ML estimates for materials that may not exist.

an ML model of a dielectric-dependent hybrid+SOC gives β-Al0.5Ga1.5O3/β-Al0.75In0.5Ga0.75O3 on β-Al0.5Ga1.5O3(−201) (remark: this method failed a lab check) a conduction band step from β-Al0.5Ga1.5O3 to β-Al0.75In0.5Ga0.75O3 of -0.2 eV. an ML model of a dielectric-dependent hybrid+SOC gives β-Ga2O3/β-Al0.25In0.5Ga1.25O3 on β-In0.25Ga1.75O3(001) (remark: this method failed a lab check) a conduction band step from β-Ga2O3 to β-Al0.25In0.5Ga1.25O3 of -0.1 eV. an ML model of a dielectric-dependent hybrid+SOC predicts that the interface of β-AlGaO3 with β-Al0.25In0.5Ga1.25O3, coherently strained to (−201)-oriented β-Al0.25In0.25Ga1.5O3 (remark: this method failed a lab check) has a conduction band step from β-AlGaO3 to β-Al0.25In0.5Ga1.25O3 of -0.8 eV. an ML model of a dielectric-dependent hybrid+SOC predicts that the interface of NaSbO3 with SrxPb1−xHfO3 (x = 0.5), coherently strained to (001)-oriented SrTiO3 (remark: this method failed a lab check) has a conduction band step from NaSbO3 to Sr0.5Pb0.5HfO3 of 2.3 eV. an ML model of a dielectric-dependent hybrid+SOC predicts that the interface of AgTaxNb1−xO3 (x = 0.25) with LaScxIn1−xO3 (x = 0.5), coherently strained to (001)-oriented GdScO3 (remark: this method failed a lab check) has a conduction band step from AgTa0.25Nb0.75O3 to LaSc0.5In0.5O3 of 3.4 eV. an ML model of a dielectric-dependent hybrid+SOC gives the interface of KNbO3 with CaZrxTi1−xO3 (x = 0.75), coherently strained to (001)-oriented PbSnO3 (remark: this method failed a lab check) a conduction band step from KNbO3 to CaZr0.75Ti0.25O3 of 1.5 eV. an ML model of a dielectric-dependent hybrid+SOC gives KNbO3/Sr0.5Pb0.5HfO3 on GdScO3(001) (remark: this method failed a lab check) a conduction band step from KNbO3 to Sr0.5Pb0.5HfO3 of 1.9 eV. an ML model of a dielectric-dependent hybrid+SOC predicts that the interface of PbTiO3 with LaGaO3, coherently strained to (001)-oriented GdScO3 (remark: this method failed a lab check) has a conduction band step from PbTiO3 to LaGaO3 of 2.1 eV.